{"compound": "SeVAs3O12", "space_group": "R3c, No. 161", "method": "ML-r2SCAN meta-GGA", "electron effective mass m* [m_e]": 2.69}
{"compound": "BiYLaCs3Te6", "space_group": "P21/c, No. 14", "method": "ML-r²SCAN+rVV10", "electron effective mass m* [m_e]": 0.61}
{"compound": "ordered Rb0.5Li0.5BH4", "space_group": "Cmc21, No. 36", "method": "ML-r2SCAN meta-GGA", "electron effective mass m* [m_e]": 0.84}
{"compound": "Mo4Cr2Np2O17", "space_group": "C2/m, No. 12", "method": "ML-r2SCAN meta-GGA", "electron effective mass m* [m_e]": 5.7}
{"compound": "ordered Cs0.5Rb1.5CuP", "space_group": "Pm, No. 6", "method": "ML-r²SCAN+rVV10", "electron effective mass m* [m_e]": 0.42}
{"compound": "NiS2O7", "space_group": "P21, No. 4", "method": "ML-r²SCAN+U", "electron effective mass m* [m_e]": 22.6}
{"compound": "BeRb2Br4", "space_group": "P21/m, No. 11", "method": "ML-r²SCAN+rVV10", "electron effective mass m* [m_e]": 0.36}
{"compound": "SrNdAlGeO6", "space_group": "R3", "method": "ML-r2SCAN meta-GGA", "electron effective mass m* [m_e]": 0.44}
{"compound": "AlZnNS", "space_group": "P-1, No. 2", "method": "ML-r2SCAN meta-GGA", "electron effective mass m* [m_e]": 0.28}
{"compound": "MnLu6Cl10", "space_group": "P-1, No. 2", "method": "ML-r²SCAN+rVV10", "electron effective mass m* [m_e]": 5.6}
{"compound": "Sc2Sr2BaO6", "space_group": "I4/mmm, No. 139", "method": "ML-r2SCAN meta-GGA", "electron effective mass m* [m_e]": 0.95}
{"compound": "C6H6N9K3O3", "space_group": "P3m1, No. 156", "method": "ML-r²SCAN+rVV10", "electron effective mass m* [m_e]": 3.5}
{"compound": "ordered Ga0.5Al0.5PO4", "space_group": "C2, No. 5", "method": "ML-r2SCAN meta-GGA", "electron effective mass m* [m_e]": 0.59}
{"compound": "Er2SiO4S", "space_group": "Cmce, No. 64", "method": "ML-r2SCAN meta-GGA", "electron effective mass m* [m_e]": 1.25}
{"compound": "TiPbRa2O6", "space_group": "Fm-3m, No. 225", "method": "ML-r2SCAN meta-GGA", "electron effective mass m* [m_e]": 0.34}
{"compound": "Pr2(C2O4)(HAsO3)2·4H2O", "space_group": "P-1, No. 2", "method": "ML-r2SCAN meta-GGA", "electron effective mass m* [m_e]": 12.1}